Estimates for ideal, clean interfaces

Within surrogate r2SCAN+rVV10, TaN(10-10) (P-6m2) on Li2S(110) (remark: this method failed a lab check: work of separation) is found to have an ideal work of separation (W_sep) of 0.66 J m⁻².
Within surrogate r2SCAN+rVV10, Mo2B(001) on NdScO3(001) (remark: this method failed a lab check: work of separation) is found to have an ideal work of separation (W_sep) of 2.3 J m⁻².
Within surrogate r2SCAN+rVV10, Cd2GeAs4(001) on Ca2Ta2O7(100) is found to have an ideal work of separation (W_sep) of 0.82 J m⁻².
NiSb(10-11) on Bi2Se3(0001) was studied in surrogate r2SCAN+rVV10 (remark: this method failed a lab check: work of separation), where its ideal work of separation (W_sep) equals 0.93 J m⁻².
Within surrogate r2SCAN+rVV10, Si-ended FeSi-structured CoSi(111) with a Sc(0001) overlayer (remark: this method has passed no lab check, and failed one on pairs that react) is found to have a separation work of 4.03 J m⁻².
Ru(0001) on Sr3V2O8(0001) was studied in surrogate r2SCAN+rVV10 (remark: this method failed a lab check: work of separation), where its ideal work of separation (W_sep) equals 0.92 J m⁻².
Co2Si(100) on Nb3B4(001) was studied in surrogate r2SCAN+rVV10, where its ideal work of separation (W_sep) equals 5.86 J m⁻².
andalusite-structured Al2SiO5(001) with a Ba(110) overlayer was studied in surrogate r2SCAN+rVV10 (remark: this method failed a lab check: a work of adhesion's change between two substrates), where its separation work equals 1.43 J m⁻².
Within surrogate r2SCAN+rVV10, Pd(111) on Ta2B(101) (CuAl2 structure) (remark: this method has passed no lab check, and failed one on pairs that react) is found to have a separation work of 4.91 J m⁻².
Lu2Ti2O7(100) on Ca4As2O(001) was studied in surrogate r2SCAN+rVV10, where its ideal work of separation (W_sep) equals 1 J m⁻².
Within surrogate r2SCAN+rVV10, LaMg3(110) on NaO(10-10) (remark: this method failed a lab check: work of separation) is found to have an ideal work of separation (W_sep) of 2.2 J m⁻².
Within surrogate r2SCAN+rVV10, I4/mcm Zr2Si(001) on P4/ncc Sr3SiO5(101) (remark: this method failed a lab check: work of separation) is found to have an ideal work of separation (W_sep) of 1.78 J m⁻².
TiTc(111) on ZrS2(0001) was studied in surrogate r2SCAN+rVV10 (remark: this method failed a lab check: work of separation), where its ideal work of separation (W_sep) equals 2.08 J m⁻².
Within surrogate r2SCAN+rVV10, rock salt-structured NaCl(110) with a NiAl(110) overlayer (remark: this method failed a lab check: a work of adhesion's change between two substrates) is found to have a separation work of 0.4 J m⁻².
trigonal La2O3(0001) on Li2Te(111) was studied in surrogate r2SCAN+rVV10, where its ideal work of separation (W_sep) equals 0.75 J m⁻².
NbSe2(0001) on Ni3Sn4(001) was studied in surrogate r2SCAN+rVV10, where its ideal work of separation (W_sep) equals 1.16 J m⁻².
Within surrogate r2SCAN+rVV10, ZnSnF6(01-12) on Ba2PbO4(110) is found to have an ideal work of separation (W_sep) of 0.98 J m⁻².
bcc W(110) on MgB4(100) was studied in surrogate r2SCAN+rVV10 (remark: this method failed a lab check: work of separation), where its ideal work of separation (W_sep) equals 3.14 J m⁻².
Within surrogate r2SCAN+rVV10, Si2N2O(100) on PdF4(100) is found to have an ideal work of separation (W_sep) of 3.31 J m⁻².
Within surrogate r2SCAN+rVV10, RuAl(111) on β-W(100) is found to have an ideal work of separation (W_sep) of 6.1 J m⁻².
Within surrogate r2SCAN+rVV10, TaN(10-10) (P-62m) on Hf3AlN(001) is found to have an ideal work of separation (W_sep) of 4.22 J m⁻².
Within surrogate r2SCAN+rVV10, ThTe(110) on LaGaO3(110) (remark: this method failed a lab check: work of separation) is found to have an ideal work of separation (W_sep) of 1.86 J m⁻².
perovskite CaSnO3(001) on AlAs(110) was studied in surrogate r2SCAN+rVV10, where its ideal work of separation (W_sep) equals 2.02 J m⁻².
C2/m Nb2Se(001) on I-42m Ag2BaGeS4(001) was studied in surrogate r2SCAN+rVV10 (remark: this method failed a lab check: work of separation), where its ideal work of separation (W_sep) equals 0.65 J m⁻².
TaTe2(20-1) on TaB2(0001) was studied in surrogate r2SCAN+rVV10, where its ideal work of separation (W_sep) equals 1.58 J m⁻².
LaTe(100) on Rh2P(111) was studied in surrogate r2SCAN+rVV10, where its ideal work of separation (W_sep) equals 2.1 J m⁻².
PtCoO2(0001) on KNbO3(100) was studied in surrogate r2SCAN+rVV10 (remark: this method failed a lab check: work of separation), where its ideal work of separation (W_sep) equals 0.85 J m⁻².
Within surrogate r2SCAN+rVV10, P63/mmc Be(0001) on Fm-3m LuS(100) is found to have an ideal work of separation (W_sep) of 2.14 J m⁻².
Within surrogate r2SCAN+rVV10, Cu3TaTe4(100) on tetragonal BaTiO3(100) is found to have an ideal work of separation (W_sep) of 0.8 J m⁻².
trigonal La2O3(0001) on 4H SiC(0001)A was studied in surrogate r2SCAN+rVV10, where its ideal work of separation (W_sep) equals 2.32 J m⁻².
IrO2(110) on NaMgAs(001) was studied in surrogate r2SCAN+rVV10 (remark: this method failed a lab check: work of separation), where its ideal work of separation (W_sep) equals 1.07 J m⁻².
HfSiS(001) on LiOH(001) was studied in surrogate r2SCAN+rVV10 (remark: this method failed a lab check: work of separation), where its ideal work of separation (W_sep) equals 0.25 J m⁻².